Surrogate-model predictions

Q: What does ML-predicted r2SCAN+rVV10 give for RuGe(110) on AlF$_3$(10$\bar{1}$4)?
A: The work of interfacial separation is 0.37 J/m2.

Q: What does ML-predicted r2SCAN+rVV10 give for Sb$_2$Te$_3$(0001) on CsF(110)?
A: The work of interfacial separation is 0.21 J/m2.

Task: estimate the ML-predicted r2SCAN+rVV10 result for Fm-3m ErAs(100) on Fm-3m Li3Sb(100) (remark: this method failed a lab check: work of separation).
Answer: work of interfacial separation 0.91 J/m2

Task: estimate the ML-predicted r2SCAN+rVV10 result for Zr$_5$Te$_6$(11$\bar{2}$0) on TmAu(100).
Answer: work of interfacial separation 2.06 J/m2

Task: estimate the ML-predicted r2SCAN+rVV10 result for I4/mmm La2BiO2(103) on P63/mmc Nb2GaC(0001).
Answer: work of interfacial separation 2.35 J/m2

Q: What does ML-predicted r2SCAN+rVV10 give for ZrW$_2$(100) on Na(110)?
A: The work of interfacial separation is 1.51 J/m2.

Q: What does ML-predicted r2SCAN+rVV10 give for Sb$_2$Te(0001) on Mg(10$\bar{1}$1)?
A: The work of interfacial separation is 0.88 J/m2.

Q: What does ML-predicted r2SCAN+rVV10 give for Pm-3m Sc3InN(100) on Fm-3m ScSb(100)?
A: The work of interfacial separation is 1.63 J/m2.

Task: estimate the ML-predicted r2SCAN+rVV10 result for TiAl$_3$(001) on TiAl(110).
Answer: work of interfacial separation 3.16 J/m2

Task: estimate the ML-predicted r2SCAN+rVV10 result for the Fe(110)/Si$_2$N$_2$O(010) (sinoite structure) interface (remark: this method failed its lab check).
Answer: work of separation (WoS) 2.69 J/m2

Task: estimate the ML-predicted r2SCAN+rVV10 result for CuAu(110) on LuPO$_4$(100) (remark: this method failed a lab check: work of separation).
Answer: work of interfacial separation 0.67 J/m2

Q: What does ML-predicted r2SCAN+rVV10 give for MnGa(001) on ZrSi(010)?
A: The work of interfacial separation is 3.21 J/m2.

Q: What does ML-predicted r2SCAN+rVV10 give for LaSb(100) on ε-GaSe(0001) (remark: this method failed a lab check: work of separation)?
A: The work of interfacial separation is 0.31 J/m2.

Task: estimate the ML-predicted r2SCAN+rVV10 result for Pt$_2$Ge$_3$(100) on BaTe$_2$(100) (remark: this method failed a lab check: work of separation).
Answer: work of interfacial separation 1.22 J/m2

Q: What does ML-predicted r2SCAN+rVV10 give for the CoAl(110)/Ca-terminated CaTiO$_3$(010) (orthorhombic perovskite structure) interface (remark: this method failed a lab check: a work of adhesion's change between two substrates)?
A: The work of separation (WoS) is 0.94 J/m2.

Task: estimate the ML-predicted r2SCAN+rVV10 result for ZrSi$_2$(021) on TbZn(110).
Answer: work of interfacial separation 2.46 J/m2

Q: What does ML-predicted r2SCAN+rVV10 give for the Ru(0001)/BaWO$_4$(101) (scheelite structure) interface (remark: this method failed a lab check: a work of adhesion's change between two substrates)?
A: The work of separation (WoS) is 0.73 J/m2.

Q: What does ML-predicted r2SCAN+rVV10 give for Ta$_2$C(01$\bar{1}$1) on PdF$_4$(100) (remark: this method failed a lab check: work of separation)?
A: The work of interfacial separation is 5.85 J/m2.

Task: estimate the ML-predicted r2SCAN+rVV10 result for Ni$_3$B(010) on CaMg$_2$As$_2$(10$\bar{1}$1) (remark: this method failed a lab check: work of separation).
Answer: work of interfacial separation 2.27 J/m2

Task: estimate the ML-predicted r2SCAN+rVV10 result for P6/mmm SrAg5(0001) on R-3c Zr3O(0001).
Answer: work of interfacial separation 2.97 J/m2

Q: What does ML-predicted r2SCAN+rVV10 give for Mo$_2$C(010) on NbB(010)?
A: The work of interfacial separation is 4.9 J/m2.

Task: estimate the ML-predicted r2SCAN+rVV10 result for Hf$_5$Si$_3$(0001) on Nb$_3$Sn(111).
Answer: work of interfacial separation 4.4 J/m2

Task: estimate the ML-predicted r2SCAN+rVV10 result for NiAs(10$\bar{1}$0) on Zr$_2$Se(110).
Answer: work of interfacial separation 3.45 J/m2

Q: What does ML-predicted r2SCAN+rVV10 give for the Pb(111)/Ta$_2$C(0001) (anti-CdI2 structure) interface (remark: this method has passed no lab check, and failed one on pairs that react)?
A: The work of separation (WoS) is 2.69 J/m2.